Estimates only: a machine-learned model predicted what each named method would give, and no value below is a calculation or measurement. Some random noise has been added.

Our estimated r2SCAN estimate of the best-site segregation energy for the F interstitial at the interface that Si(111) forms with VIr (remark: an idealized interface) is about -1.6 eV.
The table lists the estimated r2SCAN+rVV10 work of separation (relaxed separated slabs minus the joined interface, per unit area, with the impurity on its preferred side) for a film of Ru(0001) on fluorite-type CaF2(111) with H impurities at 1.3e15 cm⁻² at the interface (remark: this method failed a lab check: a work of adhesion's change between two substrates) as about 0.22 J/m².
The short answer is that the estimated HSE06 neutral-state binding energy for a defect pair in orthorhombic Si2N2O with a vacancy left by a missing N atom next to the As_N substitutional defect is about 1.53 eV.
The estimated r2SCAN+rVV10 work of adhesion (energy per area to part the interface into relaxed surfaces, leaving the impurity where the energy is lower) for rutile-type OsO2(110) covered first with a sheet density of 6.6e14 S atoms per cm² and then with Ir(111) (remark: this method has passed no lab check, and failed one on pairs that react) is 0.75 J/m².
As for a vacant lattice site in silicon after capturing the Mo_i defect, the binding energy (drop in energy from two distant neutral defects to one neutral pair) with estimated HSE06 comes out at 3.1 eV.
Next is S at a site normally held by Ge at the boundary between Ge(111) and a film of Y5Ge3 (Mn5Si3 type) (remark: an idealized interface), where estimated r2SCAN puts the segregation energy (negative when the best interface site is more stable than a site inside the semiconductor) at -3.61 eV.
We consider a pair of adjacent defects in silicon comprising Hf at a site normally held by Si and the Mo interstitial, for which the estimated HSE06 binding energy (energy released when two neutral defects form a neutral pair) is 1.61 eV.
Question: For the Sn(100)/Ti-ended Ti3SiC2(0001) (312 MAX structure) interface after the addition of 1.0e15 O atoms per square centimetre (remark: not checked against measurements), what is the relaxed separation energy per unit area in estimated r2SCAN? Answer: 0.46 J/m2.
According to estimated r2SCAN, the segregation energy (dopant energy at the best interface site minus that inside the semiconductor) for an interface between Yb and Si(001) containing an interstitial Ru atom (remark: an idealized interface) equals -2.10 eV.
For the Cr interstitial and the N_i defect in adjacent positions in the Ge lattice, we find the estimated HSE06 neutral-pair binding energy to be about 2.6 eV.
This section concerns the first-neighbour pair formed by the C interstitial and Pt on the Zr sublattice in Hf0.5Zr0.5O2 in hafnia's polar orthorhombic form, with Hf and Zr in alternate (001) planes, whose binding energy (drop in energy from two distant neutral defects to one neutral pair) in estimated HSE06 is 3.7 eV.
Question: For a single S2CV defect in germanium, what is the overall cluster binding energy (all species neutral, positive when more stable than the fully separated parts) in estimated HSE06? Answer: about 4.8 eV.
For Cu(001) bonded to Mo2C(111) (ζ-Fe2N structure) with N at a dose of 4.1e14 cm^-2 in between (remark: not checked against measurements), we find the estimated r2SCAN film-substrate work of separation (including relaxation, with the impurity remaining on the surface where it is more stable) to be 2.3 J/m².
For Nb on the Si sublattice immediately neighbouring substitutional In on the Ge site in SiGe, ordered as zinc blende (the real alloy is random), the binding energy (drop in energy from two distant neutral defects to one neutral pair) expected from estimated HSE06 is 0.80 eV.
